Task: estimate the ML-HSE06 hybrid DFT result for Na2Ti6O13 in C2/m.
Answer: RI 2.08

Task: estimate the ML-r2SCAN meta-GGA result for RaPb7Zr4Ti4O24 in Fmm2.
Answer: average volume per atom 13.7 A^3/atom

Q: What does ML-HSE06 hybrid DFT give for Be2Pd3O8 in R-3m?
A: The optical reflectivity at photon energies below E_g is 0.188.

Task: estimate the ML-r2SCAN meta-GGA result for BaLaNb2O6 in Cmmm.
Answer: D_calc 6.64 g/cm3

Q: What does ML-r2SCAN meta-GGA give for TiW2O8 in P2_13?
A: The ΔE(VB1–VB2) is 0.000 eV.

Task: estimate the ML-r²SCAN with HSE06 band edges result for Mg on the Cu site in CuGaS2 in I-42d (defect formation energy minimized over growth conditions) (remark: further charges may be stable).
Answer: defect formation energy ΔH_D,q (q = +1, E_F = E_V) -0.52 eV

Task: estimate the ML-r²SCAN shifted to the HSE06 gap result for Ca3SiN3F in C2/c.
Answer: direct absorption coefficient at 589 nm 0.0 per μm

Task: estimate the ML-r2SCAN meta-GGA result for Y3Pd3Mg8 in Immm.
Answer: reflectivity (650 nm) 71.8 %